Values estimated by a neural network for real and hypothetical materials (not first-principles results)

ruthenium (10-10)/Cu2HgGeS4 (001)
functional: ML-r2SCAN+rVV10 with HSE06 band edges
remark: this method failed a lab check
p-SBH: 0.66 eV

Pnma Ni2Si(101) on P42/nmc ZrO2(101)
functional: ML-r2SCAN+rVV10 with HSE06 band edges
remark: this method failed a lab check
p-SBH: 3.99 eV

titanium nitride (100)/boron phosphide (110)
functional: ML-r2SCAN+rVV10 with HSE06 band edges
remark: this method failed a lab check
p-SBH: 0.83 eV

I4/mmm WSi2(001) on Pnma YF3(010)
functional: ML-r2SCAN+rVV10 with HSE06 band edges
remark: this method failed a lab check
p-SBH: 7.01 eV

Pbcn FeAl3Si2(001) on Fm-3m TbN(100)
functional: ML-r2SCAN+rVV10 with HSE06 band edges
remark: this method failed a lab check; 4f levels left out
p-SBH: 1.16 eV

I4/mmm In(101) on Fm-3m CaS(100), fit 2
functional: ML-r2SCAN+rVV10 with HSE06 band edges
remark: this method failed a lab check
p-SBH: 2.28 eV

trinickel diselenide (10-11)/indium phosphide (110)
functional: ML-r2SCAN+rVV10 with HSE06 band edges
remark: this method failed a lab check
p-SBH: 0.97 eV

Ti9Se2 (010)/copper gallium diselenide (110)
functional: ML-r2SCAN+rVV10 with HSE06 band edges
remark: this method failed a lab check
p-SBH: 1.01 eV

trititanium aluminide (10-10)/calcium hydride bromide (001), lattice match 2
functional: ML-r2SCAN+rVV10 with HSE06 band edges
remark: this method failed a lab check
p-SBH: 4.05 eV

P63/mmc Nb2AlC(10-10) on Pnma SnSe(100)
functional: ML-r2SCAN+rVV10 with HSE06 band edges
remark: this method failed a lab check
p-SBH: 0.78 eV

zirconium trialuminide (101)/Si3Ge (110) [diamond structure (100)]
functional: ML-r2SCAN+rVV10 with HSE06 band edges
remark: this method failed a lab check
p-SBH: 0.40 eV

nickel germanide (001)/NaInSe2 (11-20)
functional: ML-r2SCAN+rVV10 with HSE06 band edges
remark: this method failed a lab check
p-SBH: 1.60 eV